Machine-learning estimates, not calculations

1. Nb$_{2}$AlC(0001) (P6$_{3}$/mmc)/gadolinium aluminate (110) (Pnma): estimated r²SCAN+rVV10 (remark: this method failed a lab check: work of separation) work of separation (WoS) 2.14 J/m2
2. thallium(10$\bar{1}$0) (P6$_{3}$/mmc)/hafnium silicate (100) (I4$_{1}$/amd): estimated r²SCAN+rVV10 (remark: this method failed a lab check: work of separation) work of separation (WoS) 0.52 J/m2
3. P21/c BaO2H2(001) on I41/a SrZnF4(112): estimated r²SCAN+rVV10 work of separation (WoS) 0.99 J/m2
4. P6/mmm YSi2(10-11) on R3c LiNbO3(11-20): estimated r²SCAN+rVV10 (remark: this method failed a lab check: work of separation) work of separation (WoS) 1.13 J/m2
5. lanthanum disilicate (011) (P2$_{1}$/c)/lanthanum gallate (001) (Pnma): estimated r²SCAN+rVV10 work of separation (WoS) 1.07 J/m2
6. terbium oxytelluride (103) (I4/mmm)/platinum diarsenide (110) (Pa$\bar{3}$): estimated r²SCAN+rVV10 work of separation (WoS) 0.92 J/m2
7. zinc fluoride (101) (P4$_{2}$/mnm)/yttrium scandate (110) (Pnma): estimated r²SCAN+rVV10 work of separation (WoS) 1.96 J/m2
8. F-43m SiC(110) on Cmc21 K2Se3(100): estimated r²SCAN+rVV10 work of separation (WoS) 1.03 J/m2
9. titanium monoxide (001) (C2/m)/titanium dioxide (100) (P4$_{2}$/mnm): estimated r²SCAN+rVV10 (remark: this method failed a lab check: work of separation) work of separation (WoS) 2.53 J/m2
10. Nb$_{4}$O$_{5}$(101) (P4$_{2}$/nmc)/Ag$_{2}$BaS$_{2}$(10$\bar{1}$1) (P$\bar{3}$m1): estimated r²SCAN+rVV10 (remark: this method failed a lab check: work of separation) work of separation (WoS) 1.7 J/m2
11. Nb$_{5}$Se$_{4}$(110) (I4/m)/SrGa$_{2}$Te$_{4}$(010) (Cccm): estimated r²SCAN+rVV10 (remark: this method failed a lab check: work of separation) work of separation (WoS) 0.36 J/m2
12. Fm-3m Cu(111) on C2/c YNbO4(010): estimated r²SCAN+rVV10 (remark: this method failed a lab check: work of separation) work of separation (WoS) 0.65 J/m2
13. zinc(0001) (P6$_{3}$/mmc)/Zr$_{5}$Te$_{6}$(10$\bar{1}$1) (P$\bar{3}$m1): estimated r²SCAN+rVV10 work of separation (WoS) 0.65 J/m2
14. tungsten mononitride (0001) (P$\bar{6}$m2)/tin niobate (100) (C2/c): estimated r²SCAN+rVV10 (remark: this method failed a lab check: work of separation) work of separation (WoS) 1.49 J/m2
15. C2/m Hf2Te(001) on P6/mmm HfB2(10-11): estimated r²SCAN+rVV10 work of separation (WoS) 1.89 J/m2
16. P6/mmm BaAg5(10-10) on P213 CoSi(100): estimated r²SCAN+rVV10 work of separation (WoS) 1.89 J/m2